Estimated by a model fitted to DFT

With ML-estimated DFT-HSE06, we obtain for the P–S complex (PHf–SO) in monoclinic HfO2 a binding energy Eb ((P_Hf–S_O)[3-] formed from P_Hf[3-] + S_O[0], positive = bound) of 1.52 eV.

Calculations on the Pd–N complex (Pd_Si–N_i) in diamond cubic Si in Fd-3m, #227 with surrogate DFT-HSE06 yield a binding energy Eb (Fermi level at the conduction band minimum, positive = bound) of 1.22 eV.